Machine-learning estimates for real and hypothetical materials (not calculations).

ML-r2SCAN run on CsSc2ThS2 (P63mc), (0001) surface finished: E_vac − EF = 2.11 eV
ML-r2SCAN run on ordered CuIn₀.₇₅Ga₀.₂₅(103) (No. 123) finished: E_vac − EF = 4.32 eV
ML-r2SCAN run on La₃SRh(111) (No. 69) finished: E_vac − EF = 2.61 eV
ML-r2SCAN run on Mn5Co3 (P42/mnm), (110) surface finished: E_vac − EF = 4.22 eV
ML-r2SCAN run on FePt (Pnma), (102) surface finished: E_vac − EF = 4.75 eV
ML-r2SCAN run on SnHgNa₂(100) (No. 63) finished: E_vac − EF = 2.65 eV
ML-r2SCAN+rVV10 run on HfSc₂Se₄(201) (No. 65) finished: E_vac − EF = 3.73 eV
ML-r2SCAN+rVV10 run on Au₂Mn(100) (No. 63) finished: E_vac − EF = 4.75 eV